Machine-learning estimates (not simulated directly)

With ML-r²SCAN, we obtain for Ba4CaScIn2Mo26 (space group #10) a G-modulus of 38.3 GPa.
With ML-r²SCAN+rVV10 with HSE06 band edges, we obtain for monolayer Bi2Se3 on Hf(10-10) (remark: this method failed a lab check) an n-type SBH of -0.46 eV.
With ML-r²SCAN, we obtain for a (105)-oriented Hf2Pt2GaSb surface (space group #119) a surface energy of 1.88 J m⁻².
Calculations on YCu5(10-10) (P6/mmm) on a lead sesquioxide (10-2) (P21/c) substrate with ML-r²SCAN+rVV10 (remark: this method failed a lab check) yield a work of separation per unit area of 3.93 J m⁻².
Calculations on Ba2ScO3F (space group #129) with ML-r²SCAN yield a G-modulus of 42.9 GPa.
With ML-r²SCAN, we obtain for a neutral Y vacancy in Ca3YN3 (space group P2/m) (Y-rich) a formation energy of 7.01 eV.
Calculations on LiYZrON2 (space group P3m1) with ML-r²SCAN+rVV10 yield a formation energy per atom of -2.24 eV/atom.
Calculations on Y4GeSiC (space group #63) with ML-r²SCAN yield an estimated band gap E_g of 0.00 eV.
Calculations on AsScO4 (space group #13) with ML-r²SCAN yield an average LTC at 300 K excluding isotope scattering, from r2SCAN Boltzmann transport calculations of 11.0 W/(m·K).
With ML-r²SCAN with HSE06 band edges, we obtain for the Li_Mg defect in magnesium fluoride (space group #136) (remark: further charges may be stable) a transition level ε(0/1-) measured from the VBM of 2.75 eV.
Calculations on amorphous B47Al28Si25 oxide with ML-r²SCAN with HSE06's shift (remark: a learned potential made the glass; this method failed a lab check) yield an estimated Tauc gap energy E_T of 7.16 eV.
With ML-r²SCAN+rVV10 with HSE06 band edges, we obtain for P63/mmc Tb(10-10) on R-3c Ga2O3(01-12) (remark: this method failed a lab check; 4f levels left out) an n-type SBH of 0.30 eV.
Calculations on O migration by the vacancy mechanism in SnO2 (space group Pbcn) (path: the easiest) with ML-r²SCAN on a learned potential's paths yield a diffusion energy barrier of 1.18 eV.
With ML-r²SCAN, we obtain for CaCu7NiSn2 (space group Imm2) a G-modulus of 40.0 GPa.
With ML-r²SCAN, we obtain for Ca3Y3Si2B4Au3S15 (space group #63) a formation energy per atom of -1.30 eV/atom.
Calculations on Li3SrGa2 (space group C2/m) with ML-PBEsol yield an estimated band gap E_g of 0.00 eV.
Calculations on Zr2InN(0001) (P63/mmc) on a LSO(20-1) (C2/c) substrate with ML-r²SCAN+rVV10 (remark: this method failed a lab check) yield a work of separation per unit area of 1.77 J m⁻².
Calculations on the interface of Al0.0625In0.9375P with Al0.9375Ga0.0625As0.1875Sb0.8125 grown on In0.5625Al0.4375As(001) with ML-HSE06 + SOC (remark: this method failed a lab check) yield a valence-band offset (In0.9375Al0.0625P minus Al0.9375Ga0.0625As0.1875Sb0.8125) of -0.77 eV.
Calculations on Ca in Ni at 600 K with ML-r²SCAN yield a free energy of solute segregation to grain boundaries of -1.62 eV.
With ML-r²SCAN, we obtain for the neutral V_O defect in La2Cu6Ge7TaO24 (space group #148) (O-rich) a formation energy of 3.35 eV.
With ML-r²SCAN+rVV10, we obtain for MnGe2S4 (space group #12) an effective mass of electrons of 0.64 m_e.
Calculations on CoIr3Si2 (space group P21/m) with ML-r²SCAN yield a G-modulus of 99 GPa.
Calculations on Rb4Mg3F10 (space group #64) with ML-r²SCAN yield a static k value of 6.7.
With ML-r²SCAN, we obtain for a (111)-oriented yttria surface (space group #206) a surface energy of 1.09 J m⁻².
With ML-r²SCAN+rVV10, we obtain for Li2AgVSe4 (space group #111) an effective mass of electrons of 4.4 m_e.
With ML-HSE06, we obtain for the P_i defect in α-BP3N6 (remark: further charges may be stable) a transition level ε(1+/0) measured from the VBM of 2.91 eV.
With ML-r²SCAN+rVV10, we obtain for amorphous Ni79La8Al7Si6 oxide (remark: a learned potential made the glass) an E of 100 GPa.
With ML-r²SCAN, we obtain for a (001)-oriented Sr2Sc4O7 surface (space group #2) a work function Φ of 2.99 eV.
Calculations on the Li_Sr defect in BaSrIn2Se5 (space group #9) with ML-r²SCAN+rVV10 with HSE06 band edges (remark: further charges may be stable) yield a transition level ε(0/1-) measured from the VBM of 0.47 eV.
Calculations on Ca2CrVO6 (space group #146) with ML-HSE06 yield an electronic contribution to the dielectric constant of 5.92.
With ML-r²SCAN+rVV10, we obtain for a-Sr0.51P0.49Ox (remark: a learned potential made the glass) a density of 3.79 g/cc.
With ML-r²SCAN, we obtain for Mo4BS8 (space group #216) an incompressibility of 102 GPa.